Properties predicted by machine learning for materials that may not exist

ML-DFT-r2SCAN run on BiMn6Sb (P4/mmm) finished: compression modulus = 62 GPa
ML-DFT-r2SCAN run on Fe (P4132), dilute In solute finished: solution energy relative to the elemental solute = 0.88 eV
ML-DFT-r2SCAN run on UIBr (P31m) finished: electronic contribution to the dielectric constant from r2SCAN = 7.18
ML-DFT-r2SCAN run on Zn₄Li₂Si₃Ge₃ (Pmm2) finished: estimated VBM–CBM gap = 0.00 eV
ML-r²SCAN+rVV10 run on Sr₄K₅H₁₀Cl₃ (P3̄m1), temperature: 300 finished: average lattice thermal conductivity κL at 300 K without isotope scattering (Boltzmann transport equation, r2SCAN) = 2.28 W m⁻¹ K⁻¹
ML-r²SCAN+rVV10 run on amorphous Zr48Al32Si14Hf6 oxide (remark: a learned potential made the glass) finished: volumetric mass density = 4.68 g/cm³
ML-DFT-HSE06 run on Cr₃Ca₅O₁₂F (P2₁) finished: high-frequency dielectric constant = 3.28
ML-DFT-r2SCAN run on Cr₂TaTiC₄ (P3̄m1), V_C⁰ defect, C-rich conditions finished: E_f = 0.03 eV